# Learned estimates of DFT results for real and hypothetical materials (not first-principles results)

With ML-r²SCAN, we obtain for amorphous gallium tantalum oxide (Ta/(Ga+Ta) = 0.46) (remark: a learned potential made the glass) a predicted E$_{gap}$ (incl. tail states) of 3.7 eV. Calculations on NiCo$_{2}$ [Fddd] with ML-r²SCAN yield a modulus of elasticity in shear of 99 GPa.